Compound, Space group, Case, Theory, Remark, Result
monoclinic Sr₃Fe₂RuC₅, P2, -, ML-DFT (r2SCAN), without LO-TO splitting, highest zone-center phonon frequency 1333 cm⁻¹
Bi6Cr5Se16, P-1, -, "ML-r2SCAN, quasi-harmonic to first order", -, mean linear thermal expansion at 300 K by r2SCAN 13.9 10⁻⁶/K
Y5Te4, I4/m, (100) surface, ML-DFT (r2SCAN), -, adsorption energy of H by r2SCAN -0.93 eV
Fe₇₂P₂₆Nb₂ amorphous alloy, -, -, ML-DFT (r2SCAN), a learned potential made the glass, formation energy -0.17 eV/atom
Cs3GeTe3, C2/c, at 300 K, ML-DFT (r2SCAN), -, isotopically pure lattice thermal conductivity 0.263 W/(m K)
tetragonal ZnIrTaO₆, P4₂nm, -, ML-hybrid DFT (HSE06), -, estimated band gap 1.67 eV
monoclinic MgCd₂Te₃, Cc, -, ML-DFT (r2SCAN), -, electronic permittivity by r2SCAN 6.40
cubic ZrZn₁₂, Fm3̄m, -, ML-DFT (r2SCAN), -, resistivity at 300 K 16.1 μΩ cm